# Surrogate-model predictions for possibly hypothetical materials

Q: What does ML-DFT (r2SCAN) give for Pd₂ZrIn (space group Fm3̄m)?
A: The absorptive part of the interband relative permittivity at 1 eV is 27.

Task: estimate the ML-DFT (r2SCAN) result for SmAg₄B₄ (space group I4₁/acd).
Answer: absorptive part of the interband relative permittivity at 1 eV 34

Q: What does ML-DFT (r2SCAN) give for Hf9ZrSc3Se6S4 (space group R3)?
A: The absorptive part of the interband relative permittivity at 1 eV is 30.

Task: estimate the ML-DFT (r2SCAN) result for Ba12Ag6Ga (space group Im-3).
Answer: absorptive part of the interband relative permittivity at 1 eV 26

Task: estimate the ML-DFT (r2SCAN) result for ordered CuSi₀.₅Ge₀.₅AsIr (space group Cmmm).
Answer: absorptive part of the interband relative permittivity at 1 eV 21

Q: What does ML-DFT (r2SCAN) give for CaLa₇ (space group Fm3̄m)?
A: The absorptive part of the interband relative permittivity at 1 eV is 54.

Q: What does ML-r2SCAN+rVV10 give for BaSr2Si (space group Cmcm)?
A: The absorptive part of the interband relative permittivity at 1 eV is 14.

Task: estimate the ML-DFT (r2SCAN) result for CaMgAu₆ (space group P4/mmm).
Answer: absorptive part of the interband relative permittivity at 1 eV 30

Q: What does ML-DFT (r2SCAN) give for YCu₂AgP₂ (space group P3̄m1)?
A: The absorptive part of the interband relative permittivity at 1 eV is 11.

Task: estimate the ML-DFT (r2SCAN) result for W₂Fe₃Si (space group R3̄m).
Answer: absorptive part of the interband relative permittivity at 1 eV 44

Task: estimate the ML-DFT (r2SCAN) result for ordered AlSn₀.₅Ge₀.₅ (space group Pmmn).
Answer: absorptive part of the interband relative permittivity at 1 eV 36

Q: What does ML-DFT (r2SCAN) give for Tb4Y7AsP8 (space group P-3m1)?
A: The absorptive part of the interband relative permittivity at 1 eV is 7.